Surrogate-model predictions for possibly hypothetical materials (not calculations):

ML-r2SCAN meta-GGA run on Y3ScAs2P2 [R-3m] finished: states at the Fermi level = 0.09 per eV per atom
ML-r2SCAN meta-GGA run on monoclinic Sr2Li3Ca2Sn2P2Pt4 [C2/m, monoclinic] finished: states at the Fermi level = 0.30 per eV per atom
ML-r2SCAN meta-GGA run on rhombohedral BaLa3Ca3 [R-3, rhombohedral] finished: states at the Fermi level = 1.1 per eV per atom
ML-r2SCAN meta-GGA run on ZrYSi2 [Immm] finished: states at the Fermi level = 0.37 per eV per atom
ML-r2SCAN meta-GGA run on In2Pd2Ga3 [C2/m] finished: states at the Fermi level = 0.29 per eV per atom
ML-r2SCAN meta-GGA run on orthorhombic BaSr2Y2B4C6 [Imm2, orthorhombic] finished: states at the Fermi level = 0.16 per eV per atom
ML-r2SCAN meta-GGA run on monoclinic SrAgSc11 [C2/m, monoclinic] finished: states at the Fermi level = 1.0 per eV per atom
ML-r2SCAN meta-GGA run on rhombohedral Zr3Ni8Rh [R3m, rhombohedral] finished: states at the Fermi level = 0.7 per eV per atom
ML-r2SCAN meta-GGA run on Ca12TiSi4Ag10 [Imma] finished: states at the Fermi level = 0.37 per eV per atom
ML-r2SCAN meta-GGA run on orthorhombic CaIrFe2Al2 [Pmma, orthorhombic] finished: states at the Fermi level = 0.47 per eV per atom
ML-r²SCAN+rVV10 run on La9Bi3Te2Se4 [Cmcm] finished: states at the Fermi level = 0.50 per eV per atom
ML-r2SCAN meta-GGA run on rhombohedral CoGe9Ir6Ru2 [R-3c, rhombohedral] finished: states at the Fermi level = 0.31 per eV per atom
ML-r2SCAN meta-GGA run on hexagonal Ca9Pd [P6_3/mcm, hexagonal] finished: states at the Fermi level = 0.9 per eV per atom
ML-r2SCAN meta-GGA run on MnCuAu5 [P4/mmm] finished: states at the Fermi level = 0.33 per eV per atom
ML-r2SCAN meta-GGA run on orthorhombic Ta2NiPt3 [Pmm2, orthorhombic] finished: states at the Fermi level = 0.54 per eV per atom
ML-r2SCAN meta-GGA run on orthorhombic Mg3Pt2Cu [Cmmm, orthorhombic] finished: states at the Fermi level = 0.30 per eV per atom